Estimates, from a fitted model

# ML-estimated formation enthalpy [eV/atom]
Li₄Mo₃, 0.14
FeNi2Ga, -0.26
KSi2ClO7, -1.79
Al₀.₉In₀.₁Cl₃H₁₂O₆ (space group R3̄c), -1.25
Ti₀.₉Zr₀.₁H₁.₅, -0.48
Ta2Se3O14 (space group Pna21), -1.57
Te0.33Bi2Se2.67, -0.28
AgTbF₄, -3.27
LaPr₂P₃, -1.70
Rb₃TbI₆, -1.68
LuBiO₃, -2.52
BaFe₂I₄Cl₂, -1.20
GePb, 0.15
Cs₃BH₆, -0.36
Ni23C6, 0.02
SrY2Si2, -0.71
CaNiSi₂, -0.57
CeOF, -4.15
Si₃Al₄, -0.04
IrHf₂, -0.78
LaNi₄Mn₀.₈Al₀.₂, -0.29
AlF₆NaP₆Sr₁₀, -2.36
Li3Ag7Hg2S4Se3, -0.43
Nd2MgH2SeO8, -2.46
K₂PdO₃, -1.17
V₅Sn₃, -0.18
EuOF, -3.81
NaTl₃Te₂, -0.45
Zn3Zr, -0.36
Rb₂MoCl₆, -1.69
Al₀.₀₂₃Zn₀.₉₇₇O (space group Fm3̄m), -1.80
Ca₀.₂Cd₀.₈Fe₂O₄, -1.71